* amorphous Zr44Hf29Si23Ta4 oxide: ML-r2SCAN+rVV10 (remark: a learned potential made the glass) formation energy -3.47 eV/atom
* NiZrHfY (#99): ML-r2SCAN, quasi-harmonic to first order mean linear thermal expansion at 300 K by r2SCAN 9.0 10⁻⁶/K
* BaSrGa3 (Cmcm): ML-r2SCAN meta-GGA resistivity at 300 K 94 μΩ cm
* monoclinic NbSb2(20-1)/orthorhombic CaSc2O4(001) stack: ML-r2SCAN+rVV10 (remark: this method failed a lab check) work of separation 0.76 J/m²
* 2L-CuC6Cl6H4O2: ML-r2SCAN+rVV10 (remark: this method failed a lab check) work of separation 0.208 J/m²
* CaSO3 (#20): ML-r2SCAN meta-GGA mean electron effective mass 2.25 electron masses
* Al0.25Ga0.75N/In0.25Al0.75N heterostructure, (0001) orientation, at the in-plane lattice constant of AlN: ML-HSE06 + SOC (remark: this method failed a lab check) hole barrier from the first layer into the second -0.07 eV
* La3IrC4 (C2/m): ML-r2SCAN+rVV10 plasma frequency 2.32 eV